Learned estimates of DFT results for possibly hypothetical materials:

Formula, Symmetry, Method, Estimated band gap [eV]
AsP3N4O4, P41, ML-G0W0 with spin-orbit coupling, 6.43
AgVNO5, "P21/c, no. 14", ML-HSE06, 2.78